formula & symmetry & system & method & remark & result \\
\hline
orthorhombic La2Se5Th & Pnma, orthorhombic & - & ML-DFT-r2SCAN & - & mean electron effective mass 0.8 electron masses \\
hexagonal B2S2Ti4V & P-6m2, hexagonal & - & ML-r2SCAN, from the Fermi surface & - & mean plasma frequency 2.7 eV \\
orthorhombic CuIn4Ir4 & Imm2, orthorhombic & (101) surface & ML-DFT-r2SCAN & - & surface energy 1.3 J/m² \\
amorphous La0.55Si0.45O1.05N0.45 & - & - & ML-DFT-r2SCAN & a learned potential made the glass & formation energy -2.8 eV/atom \\
Sr2CuAuAs2 & P-6m2 & (11-20) surface & ML-DFT-r2SCAN & - & work function 3.4 eV \\
trigonal FeMnSn & P-3m1, trigonal & - & ML-DFT-r2SCAN & - & bulk modulus 88 GPa \\
orthorhombic Ge2PdRh & Pmn2_1, orthorhombic & - & ML-DFT-r2SCAN & - & estimated band gap 0.0 eV \\
Ca2ScGa5Ru3Pt10 & I-43m & - & ML-DFT-r2SCAN & - & estimated band gap 0.0 eV \\
a-Si0.6Ga0.4O1.8/silicon & - & - & ML-r2SCAN with hybrid band edges & a learned potential made the glass; this method failed a lab check & electron barrier 1.3 eV \\
hexagonal NaSbSnZn & P6_1, hexagonal & Sn_i & ML-DFT-HSE06 & further charges may be stable & transition level above valence band (+1/0) 0.3 eV \\
tetragonal CoPt3 & P4/mmm, tetragonal & Co–Pt antisite pair, charge: 0 & ML-DFT-r2SCAN & - & energy to exchange two nearby atoms 0.5 eV \\
cubic Ag12Y & Fm-3m, cubic & (331) surface & ML-DFT-r2SCAN & - & work function 4.1 eV \\
K4Sr3Sn4 & Immm & - & ML-r2SCAN+rVV10 & - & formation energy -0.5 eV per atom \\
Zn(0001) on LaScO3(100) (orthorhombic perovskite structure) & - & - & ML-r2SCAN+rVV10 & this method failed a lab check & work of separation 0.9 J/m² \\
SnS2 & P212121 & S on Sn's site & ML-DFT-HSE06 & further charges may be stable & transition level above valence band (0/-1) 1.8 eV \\
hexagonal Cs2Te2 & P6_3/mmc, hexagonal & Te vacancy diffusion, ion charge: 2, path: the easiest & ML-HSE06 on a learned potential's paths & - & migration barrier 0.6 eV \\
rhombohedral KBrF6 (potassium hexafluorobromate) & R-3, rhombohedral & (11-20) surface & ML-DFT-r2SCAN & - & ionization potential 8.4 eV \\
orthorhombic Ca3VN3(001) on rhombohedral alumina(0001), lattice match 2 & - & - & ML-r2SCAN+rVV10 with HSE06 band edges & - & valence offset (film less substrate) 3.8 eV \\
P6322 Ni3N(0001) on Fm-3m PbSe(110) & - & - & ML-r2SCAN+rVV10 & this method failed a lab check & work of separation 2.0 J/m² \\
MgPdBi & P63/mmc & (10-11) surface & ML-r2SCAN+rVV10 & - & work function 4.1 eV \\
cubic Pt (platinum) & Fm-3m, cubic & dilute Ti dopant & ML-DFT-r2SCAN & - & heat of solution from its element -4.1 eV \\
CaCoTeO6 & C2 & - & ML-r2SCAN, with HSE06's ε∞ & - & static dielectric constant 11 \\
orthorhombic CH4N3Rb (rubidium guanidinate) & Pnma, orthorhombic & - & ML-DFT-r2SCAN & - & mean linear thermal expansion at 300 K 29 ppm/K \\
orthorhombic InSe6Y3 & Cmc2_1, orthorhombic & - & ML-DFT-r2SCAN & without LO-TO splitting & highest zone-center phonon frequency 246 cm⁻¹ \\
Na2SI6 & Fddd & - & ML-r2SCAN+rVV10 & - & estimated band gap 1.2 eV \\
monoclinic As2GaGeNb2Ti2 & Pm, monoclinic & - & ML-r2SCAN+rVV10 & - & formation energy -0.7 eV per atom \\
Ba3Lu2S6 & P-4 & - & ML-DFT-r2SCAN & - & static dielectric constant 15 \\
Zr3Ti3Mo2Rh2 & P-3 & - & ML-DFT-r2SCAN & - & resistivity at 300 K 57 μΩ cm \\
paratellurite-type tellurium dioxide (101) covered by nickel(111) & - & - & ML-r2SCAN+rVV10 & this method failed a lab check & work of separation 1.2 J/m² \\
Ti2Ga/AlGaAs2(001) & - & - & ML-DFT-r2SCAN & - & interface energy 0.4 J/m² \\
monoclinic CaTeO4 (calcium tellurate) & P2/c, monoclinic & - & ML-HSEsol & - & static dielectric constant 11 \\
monoclinic Cl4H16N4PtSi6 & P2_1/c, monoclinic & - & ML-r2SCAN+rVV10 & - & estimated band gap 3.2 eV \\